ML estimates for possibly hypothetical materials (not calculations).

Calculations on Zr in Rh at 900 K with ML-r2SCAN meta-GGA yield a free energy of grain boundary segregation of -0.52 eV.
With ML-r2SCAN meta-GGA, we obtain for sulfur in copper at 850 K a free energy of grain boundary segregation of -0.93 eV.
With ML-r2SCAN meta-GGA, we obtain for chlorine in molybdenum at 450 K a free energy of grain boundary segregation of -2.27 eV.
With ML-r2SCAN meta-GGA, we obtain for sulfur in palladium at 750 K a free energy of grain boundary segregation of -1.05 eV.
Calculations on Si dissolved in Co (hcp) at 550 K with ML-r2SCAN meta-GGA yield a free energy of grain boundary segregation of -0.26 eV.
Calculations on Au in Cu at 850 K with ML-r2SCAN meta-GGA yield a free energy of grain boundary segregation of -0.32 eV.
With ML-r2SCAN meta-GGA, we obtain for tin in copper at 450 K a free energy of grain boundary segregation of -0.63 eV.
With ML-r2SCAN meta-GGA, we obtain for iron in silver at 700 K a free energy of grain boundary segregation of -0.10 eV.
With ML-r2SCAN meta-GGA, we obtain for Tl dissolved in Co (hcp) at 650 K a free energy of grain boundary segregation of -0.82 eV.
Calculations on manganese in aluminum at 750 K with ML-r2SCAN meta-GGA yield a free energy of grain boundary segregation of -0.09 eV.
Calculations on manganese in gold at 800 K with ML-r2SCAN meta-GGA yield a free energy of grain boundary segregation of -0.05 eV.
With ML-r2SCAN meta-GGA, we obtain for boron in palladium at 500 K a free energy of grain boundary segregation of -0.37 eV.
Calculations on oxygen in nickel at 400 K with ML-r2SCAN meta-GGA yield a free energy of grain boundary segregation of -1.33 eV.
Calculations on Pt dissolved in Co (hcp) at 600 K with ML-r2SCAN meta-GGA yield a free energy of grain boundary segregation of -0.24 eV.
Calculations on Cd in Al at 600 K with ML-r2SCAN meta-GGA yield a free energy of grain boundary segregation of -0.38 eV.
With ML-r2SCAN meta-GGA, we obtain for In in Ag at 550 K a free energy of grain boundary segregation of -0.13 eV.
Calculations on P in Cu at 750 K with ML-r2SCAN meta-GGA yield a free energy of grain boundary segregation of -0.84 eV.
Calculations on Au in Ru at 650 K with ML-r2SCAN meta-GGA yield a free energy of grain boundary segregation of -0.70 eV.
With ML-r2SCAN meta-GGA, we obtain for fluorine in palladium at 650 K a free energy of grain boundary segregation of -0.69 eV.
With ML-r2SCAN meta-GGA, we obtain for rhenium in copper at 600 K a free energy of grain boundary segregation of -0.26 eV.
Calculations on gold in aluminum at 500 K with ML-r2SCAN meta-GGA yield a free energy of grain boundary segregation of -0.45 eV.
Calculations on ruthenium in rhodium at 850 K with ML-r2SCAN meta-GGA yield a free energy of grain boundary segregation of -0.10 eV.
Calculations on potassium in cobalt at 750 K with ML-r2SCAN meta-GGA yield a free energy of grain boundary segregation of -1.86 eV.
Calculations on iodine in nickel at 850 K with ML-r2SCAN meta-GGA yield a free energy of grain boundary segregation of -1.30 eV.